Ta4 Ti3 [P6/mmm] | ML-r2SCAN meta-GGA | permittivity at 633 nm (ε1) -5
Ni2 Sc2 Zr1 [P4/mbm] | ML-r2SCAN meta-GGA | permittivity at 633 nm (ε1) -2